Machine-learning estimates, not calculations

Task: estimate the ML-r2SCAN result for the -2 state of the S interstitial in YF3 (orthorhombic).
Answer: energy barrier for diffusion (excluding formation) 1.18 eV

Q: What does ML-predicted HSE06 give for H in interstitial configuration in charge state -1 in TiO2 (rutile)?
A: The long-range migration barrier is 0.87 eV.

Task: estimate the surrogate HSE06 result for iodine migration by the vacancy mechanism in HfO2 (Pca21) (polar orthorhombic, on O's site, paired with a vacancy of O, charge +1).
Answer: migration barrier 2.99 eV

Task: estimate the ML-r2SCAN result for the interstitial Pd atom carrying total charge +3 in monoclinic ZrO2.
Answer: migration barrier 3.27 eV

Task: estimate the estimated HSE06 result for interstitial Ge atoms with charge +2 in rutile SnO2.
Answer: migration barrier 0.95 eV

Q: What does surrogate r2SCAN give for Ta migration by the interstitial mechanism in SiC (F-43m) (3C, charge +5)?
A: The migration barrier is 3.15 eV.

Task: estimate the ML-r2SCAN result for the +3 state of mobile interstitial Co in fluorite CaF2.
Answer: long-range migration barrier 2.54 eV

Q: What does ML-HSE06 give for the +4 state of Mn in interstitial configuration in hafnon, HfSiO4?
A: The migration barrier is 0.88 eV.

Q: What does ML-estimated HSE06 give for Re in interstitial configuration in charge state +3 in Sc2O3 (bixbyite)?
A: The long-range migration barrier is 2.43 eV.

Q: What does ML-HSE06 give for diffusing H interstitials in charge state -1 in GaN (wurtzite)?
A: The kinetic barrier to long-range diffusion is 1.59 eV.

Task: estimate the ML-r2SCAN result for La(i)(+3) in CdTe (F-43m) (zinc-blende).
Answer: diffusion barrier 1.1 eV

Task: estimate the ML-predicted HSE06 result for the 0 state of interstitial Fe in zinc-blende GaAs.
Answer: migration energy 0.53 eV